Calculated results with some random noise added

When a complex of the Sn_Ga substitutional defect and the As_Ga substitutional defect at nearest-neighbour separation in zinc-blende GaAs is calculated with approximate HSE06, the binding energy evaluated at mid-gap is 0 eV.
We ran approximate HSE06 on the nearest-neighbour pair of a single H interstitial and a vacancy on the Hf sublattice in monoclinic HfO2 (remark: the host may rearrange around v_Hf–H_i(-5); v_Hf–H_i(-5) may not be converged; v_Hf(-4) may not be converged) and found that its binding energy (Fermi level at the conduction band's bottom) is -0.27 eV.
We ran approximate HSE06 on Sc at a site normally held by Ga with a vacancy left by a missing N atom as its nearest neighbour in hexagonal GaN and found that its binding energy of the pair in charge state 0 is 0.56 eV.
When H at an interstitial site and Al substituting for Si on neighbouring sites in 3C-SiC is calculated with approximate HSE06 (remark: Al_Si(0) may not be converged), the binding energy for all-neutral constituents is 3.54 eV.
We ran approximate HSE06 on a complex of substitutional Si on the Al sublattice and Sr in place of one La atom in rhombohedral LaAlO3 [R-3c] and found that its energy gain upon Si_Al(+1) + Sr_La(0) → Si_Al–Sr_La(+1) is 0.07 eV.